Formula; Symmetry; System; Functional; Remark; Result
W(110)–NaTaO₃(120) (orthorhombic perovskite structure) interface; -; -; ML-r²SCAN+rVV10; this method failed a lab check; ideal work of separation 1.62 J/m^2
Ga₁₂Ag₁₂TeSe₁₂S₁₁; #63; -; ML-r²SCANh; -; estimated E_gap 1.59 eV
RaSrB4O8; Cc; -; ML-DFT-r2SCAN; -; electron band mass 0.53 m_e
a-Hf₀.₅₂Al₀.₂₆Ti₀.₁₂Ta₀.₁O₁.₉₂; -; -; ML-r²SCAN with HSE06's shift; "a learned potential made the glass; this method failed a lab check"; estimated Tauc gap 4.38 eV
Mo₄GaS₈; #216; -; ML-DFT-r2SCAN; -; mh 5.4 m_e
Mg3Ta6O11; P-3m1; -; ML-DFT-r2SCAN; -; r2SCAN electronic dielectric constant 6.56
junction between GaSb and Hg₀.₁₈₇₅Zn₀.₅Mg₀.₃₁₂₅S₀.₁₈₇₅Te₀.₈₁₂₅ on In₀.₆₂₅Al₀.₃₇₅As(001); -; -; ML-HSE06 + SOC; this method failed a lab check; valence band step from Hg₀.₁₈₇₅Zn₀.₅Mg₀.₃₁₂₅S₀.₁₈₇₅Te₀.₈₁₂₅ to GaSb 0.95 eV
Zn₂Rh₃Y; #164; (101̄2) surface plane; ML-DFT-r2SCAN; -; workfunction 4.06 eV
PbNa₂Rb₃F₉; #164; -; ML-r²SCAN0; without LO-TO splitting; highest optical phonon frequency at Γ 516 cm^-1
Fe₂Ba₃O₅Te; #123; -; ML-DFT-HSE06; -; high-frequency dielectric constant 5.60
Al₂DyScO₆; #11; (121̄) surface plane; ML-DFT-r2SCAN; -; Cl adsorption energy (r2SCAN) -0.18 eV
UPbNa₂Te₄; #10; -; ML-r²SCAN+rVV10; -; electron band mass 6.2 m_e
junction between β-Ga₁.₂₅Al₀.₇₅O₃ and β-In₀.₅Al₁.₅O₃ on β-Ga₂O₃(001); -; -; an ML model of a dielectric-dependent hybrid + SOC; this method failed a lab check; valence band step from β-Al₁.₅In₀.₅O₃ to β-Al₀.₇₅Ga₁.₂₅O₃ 0.21 eV
NbCs₃F₈; #186; -; ML-r²SCAN+U; -; modulus of rigidity (G) 8.5 GPa
junction between β-Al₀.₂₅In₀.₂₅Ga₁.₅O₃ and β-AlGaO₃ on β-In₀.₂₅Ga₁.₇₅O₃(2̄01); -; -; an ML model of a dielectric-dependent hybrid + SOC; this method failed a lab check; valence band step from β-AlGaO₃ to β-Al₀.₂₅In₀.₂₅Ga₁.₅O₃ 0.22 eV
zircon-type HfSiO₄(101)/anti-K2NiF4-type Ca₄P₂O(101) heterojunction, fit 2; -; -; ML-r²SCAN+rVV10 with HSE06 band edges; -; valence band step from Ca₄P₂O to HfSiO₄ -3.88 eV
RhLuBe₂; #225; (331) surface plane; ML-DFT-r2SCAN; -; workfunction 3.45 eV
cubic PrH₂(110)/orthorhombic Cr₃C₂(001) stack; -; -; ML-r²SCAN+rVV10; this method failed a lab check; ideal work of separation 2.25 J/m^2
Be in hcp Co at 650 K; -; -; ML-DFT-r2SCAN; -; Gibbs energy of GB segregation -0.28 eV
a-Ge₀.₃₇Sb₀.₂₇Te₀.₃₆; -; -; ML-r²SCAN+rVV10; a learned potential made the glass; modulus of elasticity 32.0 GPa
Al₄As₂Se₃; #9; nitrogen at the selenium position, in the growth regime where the defect forms most readily; ML-r²SCAN with HSE06 band edges; further charges may be stable; formation energy (EF = Eg/2) 1.58 eV
KRbWSeO7; P21/c; -; ML-DFT-r2SCAN; without LO-TO splitting; highest optical phonon frequency at Γ 937 cm^-1
B1 LiF(100)/HfV₃O₆(101̄1) [R3̄] heterojunction; -; -; ML-r²SCAN+rVV10 with HSE06 band edges; -; valence band step from HfV₃O₆ to LiF -5.24 eV
Pt₄Ga₅Zn₃Ti₈; #123; -; ML-DFT-r2SCAN; -; resistivity ρ at 300 K 63 μΩ-cm